Surrogate-model predictions

{"compound": "CoGe (001) (C2/m) on top of HfSiS (001) (P4/nmm)", "method": "ML-predicted r2SCAN+rVV10", "work of separation [J/m²]": 1.6}